Surrogate-model predictions

Calculations on PtCoO2 (0001)/B (10-11) with estimated r2SCAN+rVV10 (remark: this method failed a lab check: work of separation) yield a work of separation per unit area of 5.6 J/m^2.

With estimated r2SCAN+rVV10, we obtain for HfRu (100)/MgAu (110) a work of separation per unit area of 3.1 J/m^2.

With estimated r2SCAN+rVV10, we obtain for WN (0001)/α-W (111) a work of separation per unit area of 6.5 J/m^2.

Calculations on AlB2 (0001)/Pd7Se4 (110) with estimated r2SCAN+rVV10 yield a work of separation per unit area of 3.3 J/m^2.